Estimates, from a fitted model

ML-estimated band gap [eV]:
SnSe3 is 1.1
S0.01Se0.99 is 1.9
RhNa3S3 is 1.4
BiOBr0.72I0.28 is 2.0
Cu1.85Zn0.66Cd0.44Sn0.75Pb0.25S4.1 is 1.4
TlHoSe2 is 1.5
ScBa2AsO6 is 4.3
Ba0.6P1.4SmInTe5 is 0.9
RbHBr2O2 is 3.2
Sb1.96Ni0.04S3 is 1.6
PtZnO3 is 2.1
Ir6Al32S21 is 1.8
Ag2IrO3 is 0.59
SnGdPO (space group P4/nmm, #129) is 0.77
TiLi2SeO6 is 3.6
Ba2Al2O5 is 5.4
Mg2SnSe4 is 1.8
NdP2BiO8 is 4.4
YFe0.8Os3.2P12 is 0.30
Rb2TiBr5.9H0.1 (space group Fm-3m, #225) is 1.7
Na2Nb4S4O19 is 3.5
Ga3Cs2 is 0.68
ZrRb0.04Cs3.96Se4 is 3.0
Mg3Cs2Se4 is 3.6
ZnS0.04Se0.96 is 2.7
Cu2CdGeS1.64Se2.36 is 1.6
Ru2O(BrO4)2 is 1.2
Hg0.75Mg0.25Te is 0.42
As2Pt3S8 is 1.7
TlCr0.7B0.3O3 is 2.1
In0.9C0.1N is 1.3
ScIn4Se8 is 1.4